ML estimates for materials that may not exist.

ML-r²SCAN predicts that the (001) surface of YCrOS2 (Pnma) has an ionization energy of 5.3 eV.
ML-r²SCAN gives a (010) slab of TiSnS₄ (Pc) an ionization energy of 6.2 eV.
ML-r²SCAN+rVV10 gives a (112̄0) slab of CaGa₂SnN₄ (P3m1) an ionization energy of 4.4 eV.
ML-r²SCAN+rVV10 predicts that a (010) slab of Zn₂TeSO₆ (P1̄) has an ionization energy of 7.0 eV.
ML-r²SCAN gives a (100) slab of CsSnAs (Imm2) an ionization energy of 3.0 eV.
ML-r²SCAN predicts that a (110) slab of Na₇TaO₆ (P2₁3) has an ionization energy of 3.3 eV.
ML-r²SCAN+D4 gives a (0001) slab of Bi₂Ge₂Te₅ (P3̄m1) an ionization energy of 5.2 eV.
ML-r²SCAN+rVV10 gives a (022̄1) slab of CaSbTe₃ (R3̄) an ionization energy of 5.0 eV.
ML-r²SCAN+rVV10 predicts that a (001) slab of RbKTe (P4/nmm) has an ionization energy of 3.5 eV.
ML-r²SCAN gives the (110) surface of FeAl2S4 (I4/m) an ionization energy of 5.3 eV.
ML-r²SCAN gives a (12̄2) slab of Cs₂U₂W₂O₁₃ (P1̄) an ionization energy of 6.3 eV.
ML-r²SCAN+rVV10 gives a (100) slab of Rb₂Gd₂Zr₃Nb₆Cl₂₆ (P1̄) an ionization energy of 4.7 eV.
ML-r²SCAN+rVV10 predicts that a (100) slab of SrSn₂Se₄ (I222) has an ionization energy of 5.5 eV.
ML-r²SCAN predicts that the (001) surface of Lu2ThZrBr7Cl7 (P21) has an ionization energy of 7.8 eV.
ML-r²SCAN gives a (100) slab of ScAl₃O₆ (P2₁/c) an ionization energy of 6.9 eV.
ML-r²SCAN+U predicts that a (112̄0) slab of Pb₂Mn₃O₈ (P6₃mc) has an ionization energy of 5.5 eV.
ML-r²SCAN gives the (10-2) surface of Ba3Si2O7 (P21) an ionization energy of 4.3 eV.
ML-r²SCAN predicts that a (011̄) slab of NiGe₂Sb₃PdPt₂O₁₅ (P1̄) has an ionization energy of 5.6 eV.
ML-r²SCAN+rVV10 predicts that a (101) slab of ZnGaAs₃ (Pnn2) has an ionization energy of 4.9 eV.
ML-r²SCAN predicts that a (001) slab of Pt₂Sc₂Se₇ (Imma) has an ionization energy of 5.7 eV.
ML-r²SCAN gives a (011) slab of Ag₄TiS₄ (P1̄) an ionization energy of 5.8 eV.
ML-r²SCAN gives the (11-1) surface of KCdAlP2 (P2/m) an ionization energy of 4.0 eV.
ML-r²SCAN gives a (001) slab of Ca₂PoBr₂ (Pnma) an ionization energy of 5.3 eV.
ML-r²SCAN predicts that a (110) slab of Cs₄VSe₄ (P4₂/nmc) has an ionization energy of 2.4 eV.
ML-r²SCAN predicts that a (101̄1) slab of Ag₃Mo₃O₉(AsO₄) (R3̄m) has an ionization energy of 6.6 eV.
ML-r²SCAN+rVV10 gives a (021) slab of Bi₂WO₇ (C2) an ionization energy of 6.8 eV.
ML-r²SCAN gives a (112) slab of NaBa₂O(AsO₄) (I4/mcm) an ionization energy of 3.1 eV.
ML-r²SCAN gives a (001) slab of YAsO₄ (I4₁/a) an ionization energy of 7.7 eV.
ML-r²SCAN+rVV10 predicts that a (010) slab of MgAl₂SnN₄ (Pc) has an ionization energy of 5.2 eV.
ML-r²SCAN+rVV10 gives a (100) slab of TlBa₂YS₅ (Cmc2₁) an ionization energy of 5.1 eV.
ML-r²SCAN+rVV10 gives a (0001) slab of Ca₂B₃O₉I (P3̄) an ionization energy of 6.4 eV.
ML-r²SCAN gives a (101̄) slab of KTl₇FeB₇S₁₆ (P2) an ionization energy of 5.1 eV.